Approximate values: calculated results with some random noise added.

When 1L PdSe$_{2}$ contacted by Rh (111) (remark: the sheet didn't stay whole) is treated with approximate r2SCAN+rVV10, the unrelaxed work of separation is 2.84 J/m².
The unrelaxed work of separation that approximate r2SCAN+rVV10 assigns to 1L h-BN contacted by Co (10$\bar{1}$0) is 0.40 J/m².
Evaluating the unrelaxed work of separation for 1L SnSe contacted by Mg (10$\bar{1}$0) with approximate r2SCAN+rVV10 gives about 0.5 J/m².
The value we adopt for the approximate r2SCAN unrelaxed work of separation of the OsPt/amorphous ZrO$_{2}$ interface (remark: a learned potential made the glass) is about 1.9 J/m².
[approximate r2SCAN+rVV10] The unrelaxed work of separation for 1L BiOBr contacted by WSi$_{2}$ (110) is about 1.11 J/m².
In this work, the unrelaxed work of separation for 1L HfS$_{2}$ contacted by Ag (100) at the approximate r2SCAN+rVV10 level is about 0.84 J/m².
Based on approximate r2SCAN, the unrelaxed work of separation for the Lu$_{3}$W/amorphous HfO$_{2}$ interface (remark: a learned potential made the glass) is estimated at about 4.0 J/m².
Using approximate r2SCAN+rVV10, we find that the unrelaxed work of separation for 1L WSe$_{2}$ contacted by Al (111) is 0.55 J/m².
The table lists the approximate r2SCAN+rVV10 unrelaxed work of separation for monolayer ZrNCl on Rh(110) as 0.58 J/m².
Result for crystalline Ta3AlN4 on amorphous ZrO2 with 2 O/nm² between them (remark: a learned potential made the glass), approximate r2SCAN level, unrelaxed work of separation: about 2.74 J/m².
In this work, the unrelaxed work of separation for the crystalline HfTaC$_{2}$/amorphous HfO$_{2}$ interface (remark: a learned potential made the glass) at the approximate r2SCAN level is about 2.0 J/m².
The entry for monolayer MoSe2 on VS2 records the approximate r2SCAN+rVV10 unrelaxed work of separation as about 0.33 J/m².
The approximate r2SCAN prediction for the unrelaxed work of separation of the ZrSi$_{3}$/amorphous Al$_{2}$O$_{3}$ interface (remark: a learned potential made the glass) is 1.17 J/m².
We consider the crystalline NbTc/amorphous ZrO$_{2}$ interface, with 2 O/nm² at the interface (remark: a learned potential made the glass), for which the approximate r2SCAN unrelaxed work of separation is 3.3 J/m².
Question: For the Cd$_{3}$Ga/amorphous Al$_{2}$O$_{3}$ interface (remark: a learned potential made the glass), what is the unrelaxed work of separation in approximate r2SCAN? Answer: 0.24 J/m².
For 1L GaSe contacted by Ti$_{2}$CCl$_{2}$, the approximate r2SCAN+rVV10 unrelaxed work of separation is about 0.48 J/m².
In the case of crystalline NbN on amorphous HfO2 with 2 O/nm² between them (remark: a learned potential made the glass), the unrelaxed work of separation from approximate r2SCAN is 4.1 J/m².
